Rough figures, taken from calculations and perturbed at random

approximate HSE06 run on polar orthorhombic HfO2, tantalum replacing a hafnium atom paired with an Y_Hf substitution finished: 0/-1 ionization level above the VBM = 4.61 eV
approximate HSE06 run on 4H-SiC (space group P63mc), vanadium (V, which isn't a vacancy) on Si's site next to interstitial H finished: double donor level (+1/+2) above E_v = -0.15 eV
approximate HSE06 run on m-ZrO2, Nb-on-Zr substitution adjacent to the V_Zr defect (remark: the host may rearrange around Nb_Zr–v_Zr(0); the host may rearrange around v_Zr(-1); v_Zr can rearrange into a lower defect) finished: fixed-charge binding energy (q = 0) = 0.25 eV
approximate HSE06 run on silicon, Te on the Si sublattice as a nearest neighbour of S at a site normally held by Si finished: charge-neutral pair binding energy = 1.47 eV
approximate HSE06 run on α-Al2O3 (space group R-3c), La_Al-Si_Al pair finished: stabilization energy of the pair in La_Al(+1) + Si_Al(+1) → La_Al–Si_Al(+2) = -0.05 eV